Machine-learning estimates, not calculations

formula  functional  work of separation (WoS) [J/m2]
Zr5Te4(110) on an YGe3(010) substrate  ML-estimated r2SCAN+rVV10  1.4